Estimates for ideal, clean interfaces

estimated r²SCAN+rVV10 gives a ScNi2(110) (Fd-3m)/LaSn3(100) (Pm-3m) junction a W_sep of 3 J/m². estimated r²SCAN+rVV10 predicts that an YRh2(111) (Fd-3m)/Rh2P(111) (Fm-3m) junction has a W_sep of 3.1 J/m². estimated r²SCAN+rVV10 predicts that a MgAg(100) (Pm-3m)/BaSiO3(001) (P212121) junction (remark: this method failed a lab check: work of separation) has a W_sep of 0.8 J/m². estimated r²SCAN+rVV10 gives P3121 BiPO4(0001) on R-3m RbDyS2(0001) a W_sep of 0.5 J/m². estimated r²SCAN+rVV10 predicts that an IrSi(101) (Pnma)/Zr(0001) (P63/mmc) junction has a W_sep of 4.6 J/m². estimated r²SCAN+rVV10 predicts that an Er(10-11) (P63/mmc)/LaRh(001) (Cmcm) junction has a W_sep of 2.2 J/m². estimated r²SCAN+rVV10 predicts that a WSi2(001) (I4/mmm)/Sr2Sn(001) (Pnma) junction (remark: this method failed a lab check: work of separation) has a W_sep of 1.8 J/m². estimated r²SCAN+rVV10 gives a TiRe(110) (Pm-3m)/LaAlO3(10-14) (R-3c) junction (remark: this method failed a lab check: work of separation) a W_sep of 2 J/m². estimated r²SCAN+rVV10 gives a Ba3MgNb2O9(0001) (P-3m1)/SnSb2Te4(0001) (R-3m) junction a W_sep of 0.4 J/m². estimated r²SCAN+rVV10 predicts that a CuSbS2(001) (Pnma)/As2Te3(001) (C2/m) junction has a W_sep of 0.3 J/m². estimated r²SCAN+rVV10 gives an Y2C(0001) (R-3m)/MoO2(10-1) (P21/c) junction a W_sep of 3.1 J/m². estimated r²SCAN+rVV10 gives a LiTl(110) (Pm-3m)/Ho2O2Se(0001) (P-3m1) junction (remark: this method failed a lab check: work of separation) a W_sep of 0.8 J/m². estimated r²SCAN+rVV10 predicts that a Cu(111) (Fm-3m)/NaLuS2(0001) (R-3m) junction (remark: this method failed a lab check: work of separation) has a W_sep of 0.5 J/m². estimated r²SCAN+rVV10 predicts that a Sc3InN(100) (Pm-3m)/Cr3Si(100) (Pm-3n) junction has a W_sep of 4.2 J/m². estimated r²SCAN+rVV10 gives a HoS(100) (Fm-3m)/NbBO4(110) (I41/amd) junction (remark: this method failed a lab check: work of separation) a W_sep of 1.3 J/m². estimated r²SCAN+rVV10 gives a Ti3InN(110) (Pm-3m)/Cs2PbCl6(110) (Fm-3m) junction (remark: this method failed a lab check: work of separation) a W_sep of 2.3 J/m². estimated r²SCAN+rVV10 gives a MgAg(100) (Pm-3m)/CdSe(11-20) (P63mc) junction (remark: this method failed a lab check: work of separation) a W_sep of 1 J/m². estimated r²SCAN+rVV10 gives a TlI(010) (Cmcm)/PbTiO3(100) (P4mm) junction a W_sep of 0.5 J/m². estimated r²SCAN+rVV10 predicts that a Bi(01-12) (R-3m)/VN(100) (Fm-3m) junction has a W_sep of 0.9 J/m². estimated r²SCAN+rVV10 predicts that a NbIr(101) (P4/mmm)/YCo5(11-21) (P6/mmm) junction has a W_sep of 4.2 J/m². estimated r²SCAN+rVV10 gives an Y6WO12(10-11) (R-3)/BaMg2Bi2(0001) (P-3m1) junction a W_sep of 1.8 J/m². estimated r²SCAN+rVV10 gives a Sr2NBr(10-11) (R-3m)/RbYS2(10-11) (R-3m) junction a W_sep of 0.7 J/m². estimated r²SCAN+rVV10 predicts that an YIr2(111) (Fd-3m)/C(111) (Fd-3m) junction (remark: this method failed a lab check: work of separation) has a W_sep of 4.3 J/m². estimated r²SCAN+rVV10 gives Fm-3m Pt(100) on P63/mmc ScTe(10-13) a W_sep of 4.1 J/m².